At the ML-r2SCAN shifted to the HSE06 gap level, In2Ga3O6N (Imm2) shows a refractive-index anisotropy at 589 nm of 0.04. At the ML-r²SCAN level, Ba10Ge3Te3 (P-62m) shows an rms band velocity at the Fermi level of 2.0 ×10⁵ m/s. According to ML-r²SCAN, TaScN (P4/nmm) has a cohesive energy of the solid of 6.9 eV per atom. According to ML-r2SCAN+rVV10, MnPt2Te4 (P-3m1) has a maximum local magnetic moment of 4 μB.